Values estimated by a neural network

With ML-r2SCAN+rVV10, we obtain for I41/amd Sn(101) on P-3c1 Mg4Nb2O9(0001) a minimum distance across the interface d_min of 2.47 angstrom.
Calculations on SrYSbAsO₆ [C2/m, No. 12] with ML-r2SCAN meta-GGA yield an elastic modulus (E) of 102 GPa.
With ML-r2SCAN+rVV10, we obtain for SnAs₂Se₅ [P1, No. 1] a negative ratio of transverse to axial strain of 0.292.
Calculations on Cs₂Rb₂Cu₆O₅ [P6₃/mmc, No. 194] with ML-r2SCAN meta-GGA yield an energy change from FM to the most stable non-FM ordering of -10 meV per magnetic atom.
With ML-r2SCAN meta-GGA, we obtain for V₃Ti₃Si₂ [R3̄c, No. 167] a mean interband ε″ (800–2500 nm) of 42.2.
Calculations on Ti₃V₃N [Fd3̄m, No. 227] with ML-r2SCAN meta-GGA yield a degree of transport spin polarisation of 1 %.
With ML-r2SCAN meta-GGA, we obtain for VNb2Ga [P42/mmc] a N(EF) of 1.09 per eV per atom.
Calculations on Nd₃Au₃Sb₄ [I4̄3d, No. 220] with ML-r2SCAN meta-GGA yield an elastic modulus (E) of 112 GPa.
With ML-r2SCAN meta-GGA, we obtain for FeCoPSi [F-43m] a bare intraband plasma frequency ħω_p of 3.30 eV.
Calculations on Pd₃MgFe₂ [Cmcm, No. 63] with ML-r2SCAN meta-GGA yield a N(EF) of 0.494 per eV per atom.
With ML-r2SCAN+rVV10 with HSE06 band edges, we obtain for a bcc Cs(110)/cubic CdSe(110) Schottky contact (remark: this method failed a lab check) a p-SBH of 1.86 eV.
With ML-GW (G₀W₀@r2SCAN), we obtain for TiSnWO₇ [Cc, No. 9] a predicted minimum direct band gap of 3.76 eV.
Calculations on Ni₅Ga₃ deposited on ZnTe(001) with ML-r2SCAN with HSE06 band edges (remark: this method failed a lab check) yield a p-SBH of 0.70 eV.
Calculations on Cu₂ZnAlS₄ [I4̄2m, No. 121] with ML-r2SCAN meta-GGA yield an imaginary part of the relative permittivity at 633 nm of 0.7.
With ML-r2SCAN meta-GGA, we obtain for WCr₂Al [Fm3̄m, No. 225] a N(EF) of 0.082 per eV per atom.
Calculations on Ba₂Ga₅Zn₅ [Pmmm, No. 47] with ML-r2SCAN meta-GGA yield an Im ε_inter at ħω = 1.5 eV of 30.3.